Values estimated by a neural network for known or invented materials.

compound; space group; system; theory; remark; result
La-Ru-Ga compound LaRuGa₂; P2₁/m; -; ML-r²SCAN; -; smallest principal plasma frequency 2.58 eV
AlGa7As8; F-43m; Al on Ga's site, in the growth that favours it most; ML-r2SCAN with HSE06 band edges; further charges may be stable; charge-state 0 formation energy (EF at the VB maximum) -0.02 eV
cubic ScF₃(110)/cubic ZrO₂(110); -; -; ML-r2SCAN+rVV10 with HSE06 band edges; -; band offset CBM(ScF₃) − CBM(ZrO₂) 0.77 eV
Ce-Pd-Mg compound Ce₂Pd₂Mg; P-4m2; -; ML-r²SCAN; -; logarithmic derivative of the magnetic moment with respect to volume 0.77
interface between Ca₂In and c-BN(110); -; -; ML-r2SCAN with HSE06 band edges; this method failed a lab check; p-type SBH 3.62 eV
BaSeF₆; C2/m; -; ML-r2SCAN+U shifted to the HSE06 gap; -; direct contribution to the absorption coefficient at 589 nm 0.0 per μm
Li3Sc3TiS8; R-3m; -; ML-r²SCAN; -; electron Fröhlich coupling constant 2.18
In-Co-Zn-Sn compound InCoZn₂Sn; P4/mmm; -; ML-r²SCAN; -; solar absorptance αs (opaque) 39.6 %
Bi8In3RuTa4S27F; P1; -; ML-HSE; -; atomic volume 23.7 Å³/atom
YCuTeSe; P-1; -; ML-r2SCAN+rVV10; -; bandgap calculated with spin–orbit coupling (SOC) 0.66 eV
AuIrCuSi₂ (gold iridium copper silicide); I-4m2; -; ML-r²SCAN; -; universal anisotropic index 2.48
Ca₂ZnRhO₆ (calcium zinc rhodium oxide); C2/m; -; ML-r2SCAN+U; -; second-order elastic constant C44 47.9 GPa